Learned estimates of DFT results for possibly hypothetical materials.

Cs2CeAlSnF13 (space group R3) by ML-r2SCAN shifted to the HSE06 gap => refractive index at 589 nm (along c) 1.48
Tm3Y6Ge3N13 (space group P1, #1) by ML-r2SCAN shifted to the HSE06 gap => refractive index at 589 nm (along c) 2.61
Y3Ag3HfSe8 (space group R-3m) by ML-r2SCAN+rVV10 shifted to the HSE06 gap => refractive index at 589 nm (along c) 2.97
Cu3Ba9SbAsN5 (space group Cc, #9) by ML-r2SCAN+rVV10 shifted to the HSE06 gap => refractive index at 589 nm (along c) 3.33
Rb3BiS3 (space group R3m) by ML-r2SCAN+rVV10 shifted to the HSE06 gap => refractive index at 589 nm (along c) 2.14
PtSrTeO6 (space group P312, #149) by ML-r2SCAN shifted to the HSE06 gap => refractive index at 589 nm (along c) 1.91
Mg3TiSn2V6O24 (space group R3, #146) by ML-r2SCAN+U shifted to the HSE06 gap => refractive index at 589 nm (along c) 2.04
Na2SeO3 (space group P-3, #147) by ML-r2SCAN shifted to the HSE06 gap => refractive index at 589 nm (along c) 1.65
AsO2 (space group P2_1, #4) by ML-r2SCAN+rVV10 shifted to the HSE06 gap => refractive index at 589 nm (along c) 1.92
Ni3Ga6Al12O29 (space group R-3m, #166) by ML-r2SCAN shifted to the HSE06 gap => refractive index at 589 nm (along c) 1.81
SnHgNaRbTe4 (space group C2, #5) by ML-r2SCAN shifted to the HSE06 gap => refractive index at 589 nm (along c) 3.62
RbCaCO3F (space group P-62m, #189) by ML-r2SCAN shifted to the HSE06 gap => refractive index at 589 nm (along c) 1.51
Ac2TeS2 (space group P-3m1, #164) by ML-r2SCAN+rVV10 shifted to the HSE06 gap => refractive index at 589 nm (along c) 2.59
Mg2LiNSe (space group P4/mmm, #123) by ML-r2SCAN shifted to the HSE06 gap => refractive index at 589 nm (along c) 2.53
Y3LaO4Br4 (space group Amm2, #38) by ML-r2SCAN shifted to the HSE06 gap+SOC => refractive index at 589 nm (along c) 1.99
Al2BiScO6 (space group Imm2, #44) by ML-r2SCAN shifted to the HSE06 gap+SOC => refractive index at 589 nm (along c) 2.20
La3BaAs3S (space group P2/m, #10) by ML-r2SCAN+rVV10 shifted to the HSE06 gap => refractive index at 589 nm (along c) 3.18
CaBi2Ta2O9 (space group Cmcm) by ML-r2SCAN shifted to the HSE06 gap => refractive index at 589 nm (along c) 2.27
ordered AgSeSBr0.5Cl0.5 (space group P-1, #2) by ML-r2SCAN shifted to the HSE06 gap+SOC => refractive index at 589 nm (along c) 2.86
PbRbCsBr4 (space group I4mm, #107) by ML-r2SCAN shifted to the HSE06 gap+SOC => refractive index at 589 nm (along c) 2.00
Cs3Ga3TeF16 (space group R3m) by ML-r2SCAN shifted to the HSE06 gap => refractive index at 589 nm (along c) 1.53
Y3ZrGa5Sn3O20 (space group P321) by ML-r2SCAN shifted to the HSE06 gap => refractive index at 589 nm (along c) 1.91
CsPr3BiPbBr15 (space group P312) by ML-r2SCAN shifted to the HSE06 gap+SOC => refractive index at 589 nm (along c) 2.00
Co2RbS3 (space group Cmcm, #63) by ML-r2SCAN shifted to the HSE06 gap => refractive index at 589 nm (along c) 3.37
SrPdCr2O8 (space group R-3, #148) by ML-r2SCAN shifted to the HSE06 gap => refractive index at 589 nm (along c) 2.51
InAt (space group Cmcm, #63) by ML-r2SCAN+rVV10 shifted to the HSE06 gap => refractive index at 589 nm (along c) 4.61
CsBa2Ti2F11 (space group I-4m2) by ML-r2SCAN+U shifted to the HSE06 gap => refractive index at 589 nm (along c) 1.52
PuCaRb2O5 (space group Immm, #71) by ML-r2SCAN shifted to the HSE06 gap => refractive index at 589 nm (along c) 1.97
MoBi2O5Cl2 (space group P2/c, #13) by ML-r2SCAN+rVV10 shifted to the HSE06 gap => refractive index at 589 nm (along c) 2.42
HoK2AsSeO7 (space group P-3, #147) by ML-r2SCAN shifted to the HSE06 gap => refractive index at 589 nm (along c) 1.74
MnFe2F6 (space group P42/mnm) by ML-r2SCAN+U shifted to the HSE06 gap => refractive index at 589 nm (along c) 1.55
TlLi3Te2 (space group P-3m1, #164) by ML-r2SCAN shifted to the HSE06 gap => refractive index at 589 nm (along c) 3.08